{"formula": "amorphous Co73Sc27 oxide", "xc": "ML-r2SCAN+rVV10", "remark": "a learned potential made the glass", "per-atom formation energy [eV per atom]": -2.27}
{"formula": "amorphous Co0.44Ta0.31B0.25", "xc": "ML-r²SCAN", "remark": "a learned potential made the glass", "per-atom formation energy [eV per atom]": -0.15}